Q: What does ML-r²SCAN shifted to the HSE06 gap give for Cu3TaTe4 [P-43m]?
A: The index of refraction n for 589 nm light is 3.70.

Task: estimate the ML-r²SCAN+rVV10 shifted to the HSE06 gap result for Mn₃PdF₈ [C2/m].
Answer: index of refraction n for 589 nm light 1.73

Q: What does ML-r²SCAN shifted to the HSE06 gap give for Na₂Zr(VO₄)₂ [P3̄]?
A: The index of refraction n for 589 nm light is 1.94.

Q: What does ML-r²SCAN+rVV10 shifted to the HSE06 gap give for AgCuZnSiTe₄ [I4̄]?
A: The index of refraction n for 589 nm light is 3.46.

Task: estimate the ML-r²SCAN shifted to the HSE06 gap result for K₆LaNbAg₂O₁₀ [P3̄m1].
Answer: index of refraction n for 589 nm light 2.19

Q: What does ML-r²SCAN+rVV10 shifted to the HSE06 gap give for Mn6H10NO5Sb [P-1]?
A: The index of refraction n for 589 nm light is 2.10.

Q: What does ML-r²SCAN shifted to the HSE06 gap give for Ag8Al7TcF32 [P-1]?
A: The index of refraction n for 589 nm light is 1.59.

Q: What does ML-r²SCAN shifted to the HSE06 gap give for KLiGe2F6 [C2/c]?
A: The index of refraction n for 589 nm light is 1.60.

Q: What does ML-r²SCAN+rVV10 shifted to the HSE06 gap give for Nd2SeS2 [P-3m1]?
A: The index of refraction n for 589 nm light is 2.73.

Task: estimate the ML-r²SCAN shifted to the HSE06 gap result for ScZn4CoNiS8 [P21].
Answer: index of refraction n for 589 nm light 2.82

Q: What does ML-r²SCAN+U shifted to the HSE06 gap give for BaTmTiGa₃O₇ [P1]?
A: The index of refraction n for 589 nm light is 2.29.

Task: estimate the ML-r²SCAN+rVV10 shifted to the HSE06 gap result for BaYGa2AgTe6 [P-1].
Answer: index of refraction n for 589 nm light 3.47

Task: estimate the ML-r²SCAN shifted to the HSE06 gap result for CoZnIn2F6 [Fm-3m].
Answer: index of refraction n for 589 nm light 1.99

Task: estimate the ML-r²SCAN+U shifted to the HSE06 gap result for Sc₃Ni₄GeBiO₁₂ [P1].
Answer: index of refraction n for 589 nm light 2.18

Q: What does ML-r²SCAN+rVV10 shifted to the HSE06 gap give for LiCa₂Pa₄Ag₃Pb₆S₂₀ [Cmc2₁]?
A: The index of refraction n for 589 nm light is 3.02.

Q: What does ML-r²SCAN+rVV10 shifted to the HSE06 gap give for platinum tetrafluoride [P2₁/c]?
A: The index of refraction n for 589 nm light is 1.94.

Q: What does ML-r²SCAN+rVV10 shifted to the HSE06 gap give for Cs₄CdCo₂Te₅Se₂ [Imm2]?
A: The index of refraction n for 589 nm light is 2.99.

Q: What does ML-r²SCAN+rVV10 shifted to the HSE06 gap give for Ba2AlTe4 [P-1]?
A: The index of refraction n for 589 nm light is 3.05.

Q: What does ML-r²SCAN shifted to the HSE06 gap give for KBeScS₃ [Cmcm]?
A: The index of refraction n for 589 nm light is 2.32.

Task: estimate the ML-r²SCAN+rVV10 shifted to the HSE06 gap result for C₁₆H₁₈N₄O₄ [P1̄].
Answer: index of refraction n for 589 nm light 1.85

Task: estimate the ML-r²SCAN shifted to the HSE06 gap result for Ac₃Gd₃Ga₂O₁₂ [P2₁/m].
Answer: index of refraction n for 589 nm light 1.98

Q: What does ML-r²SCAN shifted to the HSE06 gap give for KNaH₂SeS [Pm]?
A: The index of refraction n for 589 nm light is 1.79.

Q: What does ML-r²SCAN+rVV10 shifted to the HSE06 gap give for RbNaSnB₄Se₄S₅ [P1]?
A: The index of refraction n for 589 nm light is 2.37.

Task: estimate the ML-r²SCAN+U shifted to the HSE06 gap result for Co₂Ti₃Sb(PO₄)₆ [P1].
Answer: index of refraction n for 589 nm light 1.90